# A fitted model's guesses for known or invented materials

At the ML-r²SCAN level, CoGa2La2 (space group P-1) shows a resistivity at 300 K of 175 μΩ cm.
According to ML-r²SCAN, Pd6SeSn2 (space group R3m) has a resistivity at 300 K of 38.8 μΩ cm.
At the ML-PBEsol + spin-orbit coupling level, In7Y3 (space group Cmmm) shows a resistivity at 300 K of 25.1 μΩ cm.
According to ML-PBEsol + spin-orbit coupling, Mg3NbIr4 (space group Cmcm) has a resistivity at 300 K of 7.6 μΩ cm.
At the ML-r²SCAN level, DyRh2Si2 (space group I4/mmm) shows a resistivity at 300 K of 18.2 μΩ cm.
At the ML-r²SCAN level, La4CuGa (space group P21/m) shows a resistivity at 300 K of 208 μΩ cm.
According to ML-r²SCAN, Zr3GaC (space group Cmcm) has a resistivity at 300 K of 40.4 μΩ cm.
According to ML-r²SCAN, CPd (space group Pnma) has a resistivity at 300 K of 18.5 μΩ cm.